{"compound": "Sr3Ho2ZnO7", "space_group": "R3m", "system": "for T = 300 K", "method": "ML-DFT-r2SCAN", "median lifetime of heat-carrying phonons [ps]": 8.0}
{"compound": "Mg8Zn7CdTe8S8", "space_group": "R3m", "system": "for T = 300 K", "method": "ML-DFT-r2SCAN", "median lifetime of heat-carrying phonons [ps]": 40.0}
{"compound": "Al3O2F5", "space_group": "Pnma", "system": "for T = 300 K", "method": "ML-DFT-r2SCAN", "median lifetime of heat-carrying phonons [ps]": 6.6}
{"compound": "Cu2CoSiO5", "space_group": "C2/c", "system": "for T = 300 K", "method": "ML-r²SCAN+U+rVV10", "median lifetime of heat-carrying phonons [ps]": 8.2}
{"compound": "Ca2SrPN", "space_group": "P21/m", "system": "for T = 300 K", "method": "ML-DFT-r2SCAN", "median lifetime of heat-carrying phonons [ps]": 8.9}
{"compound": "Cd15In4Ga6S30", "space_group": "Fdd2", "system": "for T = 300 K", "method": "ML-r²SCAN+rVV10", "median lifetime of heat-carrying phonons [ps]": 48}
{"compound": "Li7AmO6", "space_group": "P-1", "system": "for T = 300 K", "method": "ML-DFT-r2SCAN", "median lifetime of heat-carrying phonons [ps]": 7.8}
{"compound": "Ba2Ca8RuPt2O17", "space_group": "P21", "system": "for T = 300 K", "method": "ML-DFT-r2SCAN", "median lifetime of heat-carrying phonons [ps]": 7.1}
{"compound": "Ba4Sr2P2SeO2", "space_group": "P1", "system": "for T = 300 K", "method": "ML-r²SCAN+rVV10", "median lifetime of heat-carrying phonons [ps]": 7.1}
{"compound": "Mg3TlGaO6", "space_group": "P-42c", "system": "for T = 300 K", "method": "ML-DFT-r2SCAN", "median lifetime of heat-carrying phonons [ps]": 20.7}
{"compound": "AgI3O8", "space_group": "P-4", "system": "at 300 K", "method": "ML-DFT-r2SCAN", "median lifetime of heat-carrying phonons [ps]": 4.4}
{"compound": "K2La2Ag2MoW4O20", "space_group": "P-1", "system": "at 300 K", "method": "ML-r²SCAN+rVV10", "median lifetime of heat-carrying phonons [ps]": 5.1}
{"compound": "ZrIn3P3S9", "space_group": "R3m", "system": "for T = 300 K", "method": "ML-r²SCAN+rVV10", "median lifetime of heat-carrying phonons [ps]": 5.3}
{"compound": "CoGe2F6", "space_group": "P21/c", "system": "for T = 300 K", "method": "ML-r²SCAN+U", "median lifetime of heat-carrying phonons [ps]": 3.91}
{"compound": "ZnZrTeO6", "space_group": "P-31c", "system": "for T = 300 K", "method": "ML-DFT-r2SCAN", "median lifetime of heat-carrying phonons [ps]": 3.14}
{"compound": "BiAsO3", "space_group": "Pnma", "system": "for T = 300 K", "method": "ML-r²SCAN+U", "median lifetime of heat-carrying phonons [ps]": 5.7}